Approximate values from a learned model for real and hypothetical materials (not first-principles results):

Compound & Symmetry & System & Functional & Remark & Result \\
\hline
melt-quenched amorphous Mo$_{44}$Si$_{31}$Hf$_{21}$Sc$_{4}$ & - & - & ML-DFT-r2SCAN & a learned potential made the glass & mass density ρ$_{m}$ 9.1 g/cm3 \\
monolayer WSSe (Se side down) on Rh(110) & - & - & ML-r2SCAN+rVV10 with HSE06 band edges & this method failed a lab check & n-type barrier height 1.1 eV \\
La2ZrO5 & R3m & (11-23) surface & ML-DFT-r2SCAN & - & valence band maximum below the vacuum level 5.5 eV \\
Ga$_{0.6875}$In$_{0.3125}$As/Al$_{0.5625}$Ga$_{0.4375}$As$_{0.9375}$Sb$_{0.0625}$ heterojunction on a (001) GaAs substrate & - & - & ML-HSE06 + spin-orbit coupling & this method failed a lab check & conduction band discontinuity ΔE$_{c}$ (positive if higher in the second layer) 0.6 eV \\
La$_{5}$Sm$_{3}$Lu$_{2}$Cu$_{6}$Ni$_{4}$O$_{20}$ & C2/m, monoclinic & - & ML-DFT-r2SCAN & without LO-TO splitting & ω$_{max}$(Γ) 689 cm⁻¹ \\
Pt3Zn on 3C-SiC(110) & - & - & ML-r2SCAN with HSE06 band edges & this method failed a lab check & n-type barrier height 0.7 eV \\
glassy 26.7La$_{2}$O$_{3}$-47.3MgO-16Ga$_{2}$O$_{3}$-9.9In$_{2}$O$_{3}$ (mol%) & - & - & ML-r2SCAN+rVV10 & a learned potential made the glass & mass density ρ$_{m}$ 5.4 g/cm3 \\
wurtz-kesterite Cu$_{2}$ZnSiS$_{4}$ & - & P at the Si position (PSi) & ML-r2SCAN with HSE06 band edges & further charges may be stable & charge-state transition level (0/−1) referenced to the VBM 1.8 eV \\
BaSi10Ge & R-3m & (10-11) surface, from the bulk band edges & ML-DFT-r2SCAN & - & valence band maximum below the vacuum level 4.2 eV \\
Ca3Pd2 & I4/mmm & - & ML-r2SCAN+rVV10 & - & heat of formation -0.5 eV/atom \\
GePtO4 & I41/a & (112) surface, from the bulk band edges & ML-DFT-HSE06 & - & valence band maximum below the vacuum level 8.3 eV \\
amorphous Al$_{2}$O$_{3}$–largely disordered Tl$_{3}$Al interface & - & - & ML-DFT-r2SCAN & a learned potential made the glass & unrelaxed work of separation 0.7 J m-2 \\